ML estimates for real and hypothetical materials (not first-principles results):

With ML-r2SCAN+rVV10, we obtain for InIBr$_2$ (P-1) a m$_e$* of 0.80 m_0.